Learned estimates of DFT results for known or invented materials (not simulated directly).

Crystal  Symmetry  System  Functional  Remark  Result
NiGe(001) [Pnma] on a V$_{2}$O$_{5}$(001) [P2$_{1}$/m] substrate  -  -  ML-r2SCAN+rVV10  this method failed a lab check  work of separation 1.1 J/m²
CrSbS  P213  (100) surface  ML-DFT-r2SCAN  -  surface energy 0.7 J/m²
interface of NaTa$_{0.75}$Sb$_{0.25}$O$_{3}$ with K$_{0.5}$Ag$_{0.5}$Ta$_{0.75}$Sb$_{0.25}$O$_{3}$, strained to SrTiO$_{3}$ (001)  -  -  an ML model of a dielectric-dependent hybrid + spin-orbit coupling  this method failed a lab check  hole barrier from the first layer into the second -0.6 eV
monoclinic La$_{2}$BeTiO$_{6}$  P2$_{1}$/c, monoclinic  (010) facet, from the bulk band edges  ML-DFT-r2SCAN  -  ionization energy 6.4 eV
single-layer MoSSe (Se side down) on an Al(110) electrode  -  -  ML-r2SCAN+rVV10  -  unrelaxed work of separation 0.6 J/m²
amorphous Si66Al34 oxynitride with 14% N  -  -  ML-r2SCAN with HSE06's shift  a learned potential made the glass; this method failed a lab check  predicted Tauc gap 6.0 eV
rhombohedral Mg$_{3}$HgTe$_{4}$  R3m, rhombohedral  (11$\bar{2}$0) facet  ML-r2SCAN+rVV10  -  surface energy 0.4 J/m²
orthorhombic CsInSb$_{4}$  Pnma, orthorhombic  (100) facet, from the bulk band edges  ML-DFT-HSE06  -  ionization energy 3.6 eV
tetragonal MgGa$_{2}$GeN$_{4}$  I$\bar{4}$2m, tetragonal  silver substituting for gallium ($\mathrm{Ag_{Ga}}$)  ML-DD-RSH-CAM  further charges may be stable  transition level above valence band (+1/0) 0.8 eV
Ca4Se3SO16  P21/c  -  ML-r2SCAN+rVV10  -  bulk modulus 63 GPa
GaSb/GaAs0.125Sb0.875 on InP(001)  -  -  ML-HSE06 + spin-orbit coupling  this method failed a lab check  hole barrier from the first layer into the second 0.1 eV
hexagonal monosodium phosphoramidate  P6$_{3}$, hexagonal  -  ML-DFT-r2SCAN  -  electronic permittivity by r2SCAN 2.4